# Properties predicted by machine learning

We ran ML-GW (G0W0 from HSE06) on orthorhombic Na4SeF2 (Fdd2) and found that its predicted E_g is 4.77 eV.
We ran ML-HSE on La2AlSe5 (R-3) and found that its predicted E_g is 0.04 eV.
When triclinic KIr3Te8 (P-1) is calculated with ML-HSE, the predicted E_g is 0.22 eV.
We ran ML-HSE on triclinic Gd4Al3Bi2RhO15 (P-1) and found that its predicted E_g is 3.50 eV.
We ran ML-HSE on rhombohedral Ba6CrHg7As6P11 (R3) and found that its predicted E_g is 0.67 eV.
We ran ML-HSE06+D3 on GaSBr (Pnma) and found that its predicted E_g is 3.76 eV.
We ran ML-G0W0 with spin-orbit coupling on rhombohedral DyHO (R-3m) (remark: 4f levels left out) and found that its predicted E_g is 4.88 eV.
When orthorhombic K2Au2HfTe4 (C222) is calculated with ML-HSE, the predicted E_g is 1.68 eV.